According to ML-r2SCAN+rVV10, amorphous Hf oxynitride with 19% N (remark: a learned potential made the glass) has a Young's modulus (Y) of 160 GPa.
At the ML-r2SCAN+rVV10 level, fcc Cu(100) on α2-Ti3Al(10-10) (remark: this method failed a lab check) shows a separation work of 3.75 J/m².
At the ML-r2SCAN level, SmVO4 (samarium vanadate) (#15) shows a hole mass of 2.63 m_e.
At the ML-r2SCAN+rVV10 level, amorphous 52.4MgO·24.8In2O3·13.1Ga2O3·9.7ZnO (remark: a learned potential made the glass) shows a mass density of 5.28 g/cm3.
At the ML-r2SCAN with hybrid band edges level, the a-Ti0.7Hf0.3O2/MoS2 monolayer interface (remark: a learned potential made the glass; this method failed a lab check) shows a ΔEc (Ti0.7Hf0.3O2 relative to MoS2) of 0.78 eV.
According to ML-r2SCAN, the (013) surface of TiFePtMg (Amm2) has an E_vac − EF of 4.00 eV.
At the ML-HSE06 on a learned potential's paths level, migration of the Ba vacancy in Ba2V3O9 (#4) (ion charge: 2, path: the easiest) shows an activation energy for migration of 1.17 eV.
According to ML-r2SCAN+rVV10, Ge14H21NO (P21) has a hole mass of 2.13 m_e.
At the ML-r2SCAN level, Mg14LaSb (#11) shows an estimated energy gap of 0.00 eV.
According to an ML model of a learned potential, amorphous Si8As31Te7Se54 has a mass density of 4.08 g/cm3.
At the ML-HSE06 level, CaAlSeS (I212121) shows an estimated energy gap of 1.70 eV.
According to ML-r2SCAN+rVV10, Cu3AgSn12Te16 (#44) has an estimated energy gap of 0.00 eV.
At the ML-r2SCAN with HSE06 band edges level, Ta2C on InGaAs2(110) (remark: this method failed a lab check) shows a ΦBn of -0.28 eV.
At the ML-r2SCAN level, LiMgAlP2 (#115) shows a shear modulus μ of 43.9 GPa.
At the ML-r2SCAN+rVV10 level, amorphous Si33N57O10 (2.589 g/cc) (remark: a learned potential made the glass) shows a formation energy per atom of -1.17 eV atom⁻¹.
At the ML-HSE06 with spin–orbit coupling level, the junction between MgS0.375Se0.625 and InP, coherently strained to (001)-oriented InAs0.5625P0.4375 (remark: this method failed a lab check) shows a CBO (InP relative to MgS0.375Se0.625) of -0.90 eV.
At the ML-r2SCAN+rVV10 level, NaSi2P3 (Cc) shows a lattice contribution to the thermal conductivity at 300 K (directional average, single isotope per element, r2SCAN + BTE) of 2.99 W m⁻¹ K⁻¹.
According to ML-r2SCAN+rVV10, amorphous 71.4SnO2·19Al2O3·9.5GeO2 (remark: a learned potential made the glass) has a formation energy per atom of -2.14 eV atom⁻¹.
At the ML-r2SCAN+rVV10 with HSE06 band edges level, the In(101)–MgCO3(10−14) interface shows a ΦBn of 2.35 eV.
At the ML-r2SCAN+rVV10 level, a (110)-oriented surface of Pd3VSe4 (#215) shows a surface energy of 0.56 J/m².
At the ML-r2SCAN+rVV10 level, amorphous B65Ti35 oxide (remark: a learned potential made the glass) shows a Young's modulus (Y) of 57 GPa.
At the ML-r2SCAN level, amorphous W84Ti6P10 (remark: a learned potential made the glass) shows a mass density of 16.51 g/cm3.
At the ML-r2SCAN with HSE06's shift level, amorphous In69Al20Ga7Si4 oxide (remark: a learned potential made the glass; this method failed a lab check) shows an estimated optical band gap Eg from the Tauc plot of 2.56 eV.
According to ML-r2SCAN+rVV10 with HSE06 band edges, a hexagonal C(0001)/orthorhombic LaGaO3(110) Schottky contact (remark: this method failed a lab check) has a ΦBn of 3.01 eV.
At the ML-r2SCAN+rVV10 with HSE06 band edges level, the Sb(0001)–YVO4(110) interface shows a ΦBn of 0.42 eV.
According to ML-r2SCAN, the (010) surface of ScFe5HfB3 (Pmc21) has an E_vac − EF of 3.55 eV.
At the ML-r2SCAN on a learned potential's paths level, migration of the O vacancy in Sc2O3 (scandium oxide) (#44) (ion charge: -2, path: the easiest) shows an activation energy for migration of 0.89 eV.
At the ML-r2SCAN+rVV10 level, PtSe2 monolayer in contact with VN(100) shows an energy per unit area to separate the interface into unrelaxed slabs of 0.81 J/m².
According to ML-r2SCAN+rVV10, Na4MgAs2 (#166) has a me* of 0.159 m_e.
According to ML-r2SCAN, ScHoSeO6 (#163) (at 300 K) has a lattice contribution to thermal conductivity in the isotopically pure limit of 7.8 W m⁻¹ K⁻¹.
At the ML-r2SCAN level, a (010)-oriented surface of Ta2BGa (#63) shows a surface energy of 2.13 J/m².
According to ML-r2SCAN, a ZrRu2/GaN(10-10) Schottky contact has a specific interfacial energy of 0.90 J/m².